Neural-network predictions.

| crystal | space group | method | estimated band gap [eV] |
|---|---|---|---|
| Cs2MgBr4 | Pnma | ML-HSE06 | 5.47 |
| LaVO4 (lanthanum vanadium oxide) | Pba2 | ML-GW (G0W0 from r²SCAN) | 5.58 |
| RbLiHgTe2 | I-4m2 | ML-DD-r²SCANH with spin-orbit coupling | 1.48 |
| PtGaAs (platinum gallium arsenide) | Pbca | ML-HSE06 | 0.00 |
| Zn4OTe2Se | I-4 | ML-HSE06+D3 | 1.46 |
| PbTiO3 (lead titanium oxide) | Pm-3m | ML-GW (G0W0 from HSE06) | 3.12 |
| V2MoI4O14 | C2/c | ML-HSE06 | 2.69 |
| MnGa2I2Cl6 | C2/m | ML-HSE06 | 4.04 |